Surrogate-model predictions

compound  theory  remark  result
TiSi(210) with a Pt(100) overlayer  ML-predicted r2SCAN+rVV10  -  ideal work of separation (W_sep) 4.85 J m⁻²
ilmenite-type CaSnO3(10-14) with a Fe(100) overlayer  ML-predicted r2SCAN+rVV10  this method failed a lab check: work of separation  ideal work of separation (W_sep) 1.83 J m⁻²
HfN(100) with a TiGa3(001) overlayer  ML-predicted r2SCAN+rVV10  -  ideal work of separation (W_sep) 2.15 J m⁻²
Fm-3m ErSb(100) on I-4 Ni3P(110)  ML-predicted r2SCAN+rVV10  -  ideal work of separation (W_sep) 1.85 J m⁻²
ZnAs(100) with a Fe2B(001) overlayer  ML-predicted r2SCAN+rVV10  this method failed a lab check: work of separation  ideal work of separation (W_sep) 2.58 J m⁻²
FeSe2(010) with a MgTe(10-10) overlayer  ML-predicted r2SCAN+rVV10  -  ideal work of separation (W_sep) 0.68 J m⁻²
FeSi2(110) with a Mg(10-10) overlayer  ML-predicted r2SCAN+rVV10  this method failed a lab check: work of separation  ideal work of separation (W_sep) 2.02 J m⁻²
P4/mmm MnPd(101) on I-42d CaGeN2(001)  ML-predicted r2SCAN+rVV10  this method failed a lab check: work of separation  ideal work of separation (W_sep) 2.36 J m⁻²
Ti2GaN(0001) with a SrTl(111) overlayer  ML-predicted r2SCAN+rVV10  -  ideal work of separation (W_sep) 2.58 J m⁻²
Nb3Au(100) with a NbGa3(101) overlayer  ML-predicted r2SCAN+rVV10  -  ideal work of separation (W_sep) 3.76 J m⁻²
AuZn(100) with an In(101) overlayer  ML-predicted r2SCAN+rVV10  -  ideal work of separation (W_sep) 1.72 J m⁻²
NiS(11-20) with a NiSi2(110) overlayer  ML-predicted r2SCAN+rVV10  -  ideal work of separation (W_sep) 1.89 J m⁻²
Sb(0001)/caesium chloride-structured RuSi(110) stack  ML-predicted r2SCAN+rVV10  this method has passed no lab check, and failed one on pairs that react  separation work 1.12 J m⁻²
ThS2(100) with a CsBr(100) overlayer  ML-predicted r2SCAN+rVV10  -  ideal work of separation (W_sep) 0.74 J m⁻²
Cmcm ZrGe2(010) on P4/nmm BaHCl(101)  ML-predicted r2SCAN+rVV10  this method failed a lab check: work of separation  ideal work of separation (W_sep) 1 J m⁻²
Na(110) with an YRh2(111) overlayer  ML-predicted r2SCAN+rVV10  -  ideal work of separation (W_sep) 1.35 J m⁻²